Estimates for ideal, clean interfaces

* hexagonal hafnium(0001)/B27-TiB(101) stack: ML-r2SCAN+rVV10 ideal work of separation (W_sep) 4.97 J/m²
* monoclinic CuAl(001)/D03 LaMg3(100) stack: ML-r2SCAN+rVV10 ideal work of separation (W_sep) 2.74 J/m²
* trigonal hafnium ditelluride (0001)/cubic Ca3SnO(110) stack: ML-r2SCAN+rVV10 (remark: this method failed a lab check: work of separation) ideal work of separation (W_sep) 0.85 J/m²
* hexagonal holmium(10-10)/cubic potassium oxide (111) stack: ML-r2SCAN+rVV10 (remark: this method failed a lab check: work of separation) ideal work of separation (W_sep) 0.87 J/m²